ML estimates for real and hypothetical materials (not simulated directly):

ML-r²SCAN with HSE06 band edges run on ZrCr₂/AlGaN₂(000-1) interface (remark: this method failed a lab check) finished: electron barrier height = 1.55 eV
ML-r²SCAN with HSE06 band edges run on Ru₂P/GaN(000-1) interface (remark: this method failed a lab check) finished: electron barrier height = 1.10 eV
ML-r²SCAN with HSE06 band edges run on Ta on 3C-SiC(110) (remark: this method failed a lab check) finished: electron barrier height = 0.33 eV
ML-r²SCAN with HSE06 band edges run on YNi/H-terminated diamond(111) interface (remark: this method failed a lab check) finished: electron barrier height = 3.34 eV
ML-r²SCAN with HSE06 band edges run on TiPt3 on AlP(110) (remark: this method failed a lab check) finished: electron barrier height = 0.79 eV
ML-r²SCAN with HSE06 band edges run on Ti₃AlC₂/AlGaN₂(000-1) interface (remark: this method failed a lab check) finished: electron barrier height = 1.17 eV
ML-r²SCAN with HSE06 band edges run on ScGe/AlP(001) interface (remark: this method failed a lab check) finished: electron barrier height = 0.33 eV
ML-r²SCAN with HSE06 band edges run on TaGe₂/GaAs(001) interface (remark: this method failed a lab check) finished: electron barrier height = 0.66 eV
ML-r²SCAN with HSE06 band edges run on V₂AlC/AlN(10-10) interface (remark: this method failed a lab check) finished: electron barrier height = 2.61 eV
ML-r²SCAN with HSE06 band edges run on Mg2Y on CdSe(0001) (remark: this method failed a lab check) finished: electron barrier height = -0.57 eV
ML-r²SCAN with HSE06 band edges run on CoZn₁₃/Si(110) interface (remark: this method failed a lab check) finished: electron barrier height = 0.58 eV
ML-r²SCAN with HSE06 band edges run on VRh₃/ZnO(000-1) interface (remark: this method failed a lab check) finished: electron barrier height = 0.12 eV